| formula | symmetry | system | theory | remark | result |
|---|---|---|---|---|---|
| TiMnO4 | #83 | - | ML-r2SCANh | - | static dielectric constant 21.3 |
| Y10In12FePdRh3Au3 | P-1 | - | ML-r²SCAN | - | plasma frequency 2.27 eV |
| Ga2Ca18Te18Se3 | #61 | - | ML-r2SCAN and r2SCAN+rVV10 | - | static dielectric constant 13.5 |
| MnNb4Si | #124 | - | ML-r²SCAN | - | resistivity at 300 K 111 μΩ cm |
| Al4SiC4 | C2221 | - | ML-r²SCAN | without LO-TO splitting | highest zone-center phonon 910 cm-1 |
| Sn8InAlZr8S8 | #123 | - | ML-r2SCAN+D4 | - | formation energy -1.03 eV/atom |
| Ru5FeSc6 | #71 | (015) face | ML-r²SCAN | - | work function 3.58 eV |
| MgCd2Te3Se6S3 | R3c | O on S's site, in the growth that favours it most | ML-r2SCAN with HSE06 band edges | further charges may be stable | formation energy with Fermi level in mid gap 1.33 eV |
| Ti3Ca4GeO12 | #185 | - | ML-r2SCAN+U | without LO-TO splitting | highest zone-center phonon 863 cm-1 |
| TiSrBa2Ge2 | #107 | - | ML-r²SCAN | - | shear modulus 17.5 GPa |
| CdNaCsTe2 | #119 | - | ML-r2SCAN+rVV10 | - | electron effective mass 0.195 m_e |
| AlInS3 | #169 | Ir dopant on an Al site | an ML model of the study of a defect (r2SCAN, against HSE06's band edges, with one trapped carrier's self-interaction removed) | further charges may be stable | defect's formation energy in mid-gap, under the growth that favours it 1.76 eV |